These calculated values have been blurred a little, so none is exact

formula; symmetry; system; theory; remark; result
anatase TiO2; I41/amd; N on O's site next to Y on Ti's site; approximate HSE06 hybrid DFT; "N_O–Y_Ti(+4) has rearranged away from the named sites; N_O–Y_Ti(+4) may not be converged; the host may rearrange around N_O–Y_Ti(+4)"; binding energy of the complex ((N_O–Y_Ti)^4+ from N_O^5+ + Y_Ti^-, positive if bound) 0 eV
rutile SnO2; P42/mnm; vacancy of O next to a vacancy of Sn; approximate HSE06 hybrid DFT; "v_O–v_Sn can rearrange into a lower defect; v_Sn(0) can rearrange into a lower defect; the host may rearrange around v_Sn(0); v_Sn can rearrange into a lower defect"; binding energy of the complex (neutral defects, positive if bound) 4.02 eV
zinc-blende GaAs; F-43m; B on Ga's site next to O on As's site; approximate HSE06 hybrid DFT; the host may rearrange around O_As(-1); binding energy of the complex ((B_Ga–O_As)^- from B_Ga^0 + O_As^-, positive if bound) 0.45 eV
rutile GeO2; P4_2/mnm; defect pair of a H interstitial and an O-site vacancy (H_i–V_O); approximate HSE06 hybrid DFT; -; binding energy of the complex ((V_O–H_i)^3+ from V_O^2+ + H_i^+, positive if bound) -0.78 eV
ordered Hf0.5Zr0.5O2; Pc; defect pair of a Sc-for-Hf substitution and a Mg-for-Hf substitution (ScHf–MgHf), chemically ordered alloy; approximate HSE06 hybrid DFT; -; binding energy of the complex (E_F = E_v + E_g/2, positive if bound) 0.17 eV
cubic In2O3; -; defect pair of a H interstitial and a N-for-O substitution (H_i–N_O); approximate HSE06 hybrid DFT; "N_O–H_i(+6) is lower with its parts further apart; N_O–H_i(+6) may not be converged; the host may rearrange around N_O–H_i(+6); N_O(+5) may not be converged"; binding energy of the complex ((N_O–H_i)^6+ from N_O^5+ + H_i^+, positive if bound) -1.43 eV
O4 Si1 Zr1; I4_1/amd; defect pair of a N-for-O substitution and a F-for-O substitution (NO–FO); approximate HSE06 hybrid DFT; -; binding energy of the complex ((F_O–N_O)^0 from F_O^+ + N_O^-, positive if bound) 0.79 eV
In1 P1; -; defect pair of an O-for-P substitution and a Be-for-In substitution (OP–BeIn); approximate HSE06 hybrid DFT; -; binding energy of the complex ((Be_In–O_P)^2+ from Be_In^- + O_P^+ + 2 h⁺, positive if bound) 1.52 eV
Ga1 N1; -; defect pair of a native Ga interstitial and an In-for-Ga substitution (Ga_i–In_Ga); approximate HSE06 hybrid DFT; -; binding energy of the complex (neutral defects, positive if bound) 0.62 eV
monoclinic HfO2; -; defect pair of a H interstitial and an Y-for-Hf substitution (H_i–Y_Hf); approximate HSE06 hybrid DFT; -; binding energy of the complex ((Y_Hf–H_i)^2- from Y_Hf^- + H_i^-, positive if bound) 0.1 eV
diamond cubic Si; Fd-3m; As on Si's site next to P on Si's site; approximate HSE06 hybrid DFT; -; binding energy of the complex (E_F = E_v + E_g/2, positive if bound) -0.57 eV
beta-Ga2O3; C2/m; defect pair of a native O interstitial and a Ti-for-Ga substitution (O_i–Ti_Ga); approximate HSE06 hybrid DFT; -; binding energy of the complex ((Ti_Ga–O_i)^+ from Ti_Ga^+ + O_i^0, positive if bound) -0.09 eV
alpha-Al2O3; -; defect pair of a Ca-for-Al substitution and a C-for-Al substitution (CaAl–CAl); approximate HSE06 hybrid DFT; -; binding energy of the complex ((C_Al–Ca_Al)^+ from C_Al^+ + Ca_Al^0, positive if bound) 1.21 eV
2H-WSe2; P63/mmc; vacancy of Se next to interstitial H; approximate HSE06 hybrid DFT; -; binding energy of the complex ((V_Se–H_i)^+ from V_Se^0 + H_i^+, positive if bound) 1.31 eV
InGaZnO4; P2/m; Sn on In's site next to a vacancy of In, an ordered alloy; approximate HSE06 hybrid DFT; "Sn_In–v_In(+2) can rearrange into a lower defect; the host may rearrange around Sn_In–v_In(+2); a lower state of Sn_In–v_In(+2) may be missing; the host may rearrange around v_In(0)"; binding energy of the complex ((Sn_In–V_In)^2+ from Sn_In^+ + V_In^0 + h⁺, positive if bound) 0.83 eV
wurtzite AlN; P63mc; B on Al's site next to Hf on Al's site; approximate HSE06 hybrid DFT; -; binding energy of the complex (neutral defects, positive if bound) 0.66 eV
O1 Zn1; -; defect pair of a N-for-O substitution and a Mg-for-Zn substitution (NO–MgZn); approximate HSE06 hybrid DFT; -; binding energy of the complex (neutral defects, positive if bound) -0.13 eV
zinc-blende Si0.5Ge0.5; -; defect pair of a Ga-for-Si substitution and a Ga-for-Si substitution (GaSi–GaSi), chemically ordered alloy; approximate HSE06 hybrid DFT; -; binding energy of the complex ((Ga_Si–Ga_Si)^- from Ga_Si^- + Ga_Si^- + h⁺, positive if bound) -0.21 eV
low quartz (SiO2); -; defect pair of a N-for-O substitution and a Ga-for-Si substitution (NO–GaSi); approximate HSE06 hybrid DFT; -; binding energy of the complex (neutral defects, positive if bound) 1.51 eV
monoclinic ZrO2; P21/c; Nb on Zr's site next to Sr on Zr's site; approximate HSE06 hybrid DFT; -; binding energy of the complex ((Nb_Zr–Sr_Zr)^2- from Nb_Zr^0 + Sr_Zr^2-, positive if bound) -0.02 eV
zinc-blende ZnS; F-43m; Na on Zn's site next to Na on Zn's site; approximate HSE06 hybrid DFT; -; binding energy of the complex ((Na_Zn–Na_Zn)^2- from Na_Zn^- + Na_Zn^-, positive if bound) -0.2 eV
wurtzite BeO; P6_3mc; defect pair of a H interstitial and an O-site vacancy (H_i–V_O); approximate HSE06 hybrid DFT; -; binding energy of the complex (p-type limit, E_F = E_v, positive if bound) -1.37 eV
cubic diamond (C); -; defect pair of a S substitutional and a P substitutional (SC–PC); approximate HSE06 hybrid DFT; -; binding energy of the complex ((P_C–S_C)^+ from P_C^+ + S_C^0, positive if bound) -0.62 eV
Cd1 Te1; -; defect pair of a P-for-Te substitution and an In-for-Cd substitution (PTe–InCd); approximate HSE06 hybrid DFT; -; binding energy of the complex (n-type limit, E_F = E_c, positive if bound) 0.78 eV